Output of a DFT surrogate for real and hypothetical materials (not simulated directly).

| Formula | Space group | System | Theory | Remark | Result |
|---|---|---|---|---|---|
| Cd4TeSe2S | I-42m | arsenic replacing selenium, growth conditions most conducive to defect formation | ML-r2SCAN+rVV10 with HSE06 band edges | further charges may be stable | defect formation enthalpy with the Fermi energy at midgap 1.0 eV |
| R-3 CaMgC2O6(10-14) on P21/c TaON(100) | - | - | ML-r2SCAN+rVV10 | this method failed a lab check | W_sep 1.1 J m-2 |
| P4/mbm YB4(100) on Pnma CaZrO3(001) | - | - | ML-r2SCAN+rVV10 | this method failed a lab check | W_sep 2.0 J m-2 |
| LiZr3N4 | Pm-3m | - | ML-r2SCAN | - | electron-phonon resistivity at 300 K 19 uOhm cm |
| Fe(IrO3)F | P21/c | - | ML-HSE06 | - | optical permittivity ε_opt 8 |
| 4H-SiC covered by a-Ta0.9Er0.1O2.4 | - | - | ML-r2SCAN with hybrid band edges | a learned potential made the glass; this method failed a lab check; 4f levels left out | conduction band offset (barrier for electrons) 0.3 eV |
| Hf4CrFe6W | R-3m | - | ML-r2SCAN | - | elastic shear modulus 85 GPa |
| Cu2Pt2Cr7 | I4/mmm | (001) surface | ML-r2SCAN | - | E_vac − EF 4.5 eV |
| Bi12SiO20(100) [I23] with a CaF2(111) [Fm-3m] overlayer | - | - | ML-r2SCAN+rVV10 | this method failed a lab check | W_sep 0.5 J m-2 |
| Sc3Ca on amorphous SiO2 | - | - | ML-r2SCAN | a learned potential made the glass | work of separation W_sep without relaxation 3.4 J m-2 |
| UNa8O6 | R-3 | (0001) surface | ML-r2SCAN | - | surface energy per unit area 0.3 J m-2 |
| Nd2Ba2O5 | P2_1/c | (001) surface | ML-r2SCAN | - | surface energy per unit area 0.8 J m-2 |
| Zn3HgGe21P3 | C2/m | - | ML-r2SCAN+rVV10 | - | estimated energy gap 0.0 eV |
| Na3As(10-10) [P6_3/mmc] with an Ag(111) [Fm-3m] overlayer, lattice match 2 | - | - | ML-r2SCAN+rVV10 | this method failed a lab check | W_sep 0.7 J m-2 |
| Fm-3m Pt(110) on P-3m1 Mg3Sb2(10-11) | - | - | ML-r2SCAN+rVV10 with HSE06 band edges | this method failed a lab check | electron Schottky barrier 0.2 eV |
| a-Zr22.7Al12.8O64.5 | - | - | ML-r2SCAN | a learned potential made the glass | zero-frequency dielectric constant 19 |
| AuNi2Ba | Pmmn | - | ML-r2SCAN | - | electron-phonon resistivity at 300 K 21 uOhm cm |
| InAsP (56.25% P)/In0.6875Al0.3125As0.8125Sb0.1875 heterostructure, (001) orientation, at the in-plane lattice constant of GaSb | - | - | ML-HSE06 + spin-orbit coupling | this method failed a lab check | hole barrier from InAs0.4375P0.5625 into In0.6875Al0.3125As0.8125Sb0.1875 -0.2 eV |
| Li2BrClO6 | P6_3 | for T = 300 K | ML-r2SCAN | - | κL (isotopically pure) 1.7 W/m·K |
| Li2S2O6·2H2O | Pnma | sulfur-site vacancy | ML-r2SCAN+rVV10 with HSE06 band edges | further charges may be stable | charge-state transition level (0/-) referenced to the VBM 3.6 eV |
| ZrRh3 on diamond(001) | - | - | ML-r2SCAN with HSE06 band edges | this method failed a lab check | electron Schottky barrier 4.3 eV |
| Mg2Ca6Ba | P4/mmm | - | ML-r2SCAN | - | plasma frequency 3.4 eV |
| Pt5Nb4Mg | P4/mmm | - | ML-r2SCAN | - | bulk elastic modulus 218 GPa |
| Sn3Mg/a-ZrO2 stack | - | - | ML-r2SCAN | a learned potential made the glass; this method failed a lab check | metal gate effective work function 3.8 eV |
| ZnSnAs2 | I-42d | Zn vacancy | ML-r2SCAN with HSE06 band edges | further charges may be stable | charge-state transition level (0/-) referenced to the VBM 0.1 eV |
| Ba23Cu2Ag12Sn3 | P4/mmm | - | ML-r2SCAN | - | plasma frequency 1.9 eV |
| amorphous aluminum-tellurium-sulfur (22 at.% Al, 4 at.% Te and 74 at.% S) | - | - | ML-r2SCAN with HSE06's shift | a learned potential made the glass; this method failed a lab check | estimated E_Tauc 1.8 eV |
| Tl impurity in Ir at T = 700 K | - | - | ML-r2SCAN | - | grain boundary segregation free energy -1.1 eV |
| TiAl4O8 | C2/m | molybdenum replacing titanium | ML-r2SCAN with HSE06 band edges | further charges may be stable | charge-state transition level (+/0) referenced to the VBM 2.7 eV |
| orthorhombic W3Sc2O12 | - | oxygen-site vacancy | ML-DD-RSH-CAM | further charges may be stable | charge-state transition level (+/0) referenced to the VBM 5.3 eV |
| a-Si22.2Al10.5Sc3.6O59.8N3.8 | - | - | ML-r2SCAN | a learned potential made the glass | energy of formation -2.9 eV/atom |
| Ga2HgS2 | Pnnm | - | ML-r2SCAN+rVV10 | without LO-TO splitting | maximum zone-center phonon frequency (no LO-TO splitting) 385 cm-1 |